Estimates for ideal, clean interfaces

Q: What does ML-predicted r²SCAN+rVV10 give for R-3m RbHoO2(10-14) on Fm-3m SrCl2(110)?
A: The work of separation W_sep is 0.57 J/m².

Task: estimate the ML-predicted r²SCAN+rVV10 result for P21/c Bi2O3(010) on Pbcn BiVO4(010).
Answer: work of separation W_sep 0.45 J/m²

Q: What does ML-predicted r²SCAN+rVV10 give for the PaAs(100)/BaSnO3(100) interface (remark: this method failed a lab check: work of separation)?
A: The work of separation W_sep is 2.57 J/m².

Q: What does ML-predicted r²SCAN+rVV10 give for the ZrH2(101)/TiAl3(112) interface?
A: The work of separation W_sep is 2.34 J/m².

Q: What does ML-predicted r²SCAN+rVV10 give for the monoclinic BiVO4(110)/AlTaO4(010) interface?
A: The work of separation W_sep is 1.11 J/m².

Task: estimate the ML-predicted r²SCAN+rVV10 result for the Al(111)/BaAgSb(10-10) interface (remark: this method failed a lab check: work of separation).
Answer: work of separation W_sep 1 J/m²

Task: estimate the ML-predicted r²SCAN+rVV10 result for the TiAl3(101)/LiNbO2(0001) interface (remark: this method failed a lab check: work of separation).
Answer: work of separation W_sep 0.93 J/m²

Q: What does ML-predicted r²SCAN+rVV10 give for I4/mcm Ni2B(110) on P-6m2 TaN(10-11)?
A: The work of separation W_sep is 4.44 J/m².

Task: estimate the ML-predicted r²SCAN+rVV10 result for rutile-structured TiO2(110) with a Pt3Sn(111) overlayer (remark: this method failed a lab check: a work of adhesion's change between two substrates).
Answer: work of separation W_sep 0.88 J/m²

Task: estimate the ML-predicted r²SCAN+rVV10 result for the Cu(100)/BiO2(100) interface (remark: this method failed a lab check: work of separation).
Answer: work of separation W_sep 1.17 J/m²

Q: What does ML-predicted r²SCAN+rVV10 give for the Au(111)/AgScO2(0001) interface (remark: this method failed a lab check: work of separation)?
A: The work of separation W_sep is 1.62 J/m².

Q: What does ML-predicted r²SCAN+rVV10 give for K(110) on B-ended MoB2(0001) (rhombohedral MoB2 structure) (remark: this method has passed no lab check, and failed one on pairs that react)?
A: The work of separation W_sep is 1.67 J/m².

Task: estimate the ML-predicted r²SCAN+rVV10 result for the Cr3C(011)/Mg(10-10) interface.
Answer: work of separation W_sep 2.89 J/m²

Q: What does ML-predicted r²SCAN+rVV10 give for the Sc5Ge3(10-10)/B13C2(01-12) interface?
A: The work of separation W_sep is 4.08 J/m².

Task: estimate the ML-predicted r²SCAN+rVV10 result for the Sn(110)/Nb4O5(101) interface.
Answer: work of separation W_sep 1.91 J/m²

Q: What does ML-predicted r²SCAN+rVV10 give for P4/mmm FePt(001) on P21/c MoO2(010)?
A: The work of separation W_sep is 2.47 J/m².